A fitted model's guesses (not calculations).

## NaRuF6 [R-3], (01-12) face, from the bulk band edges
ML-r²SCAN results
ionisation energy: 8.94 eV

## tetragonal cesium yttrium hafnium oxide CsYHf$_2$O$_6$ [No. 81], (210) surface plane, from the bulk band edges
ML-HSE results
ionisation energy: 6.50 eV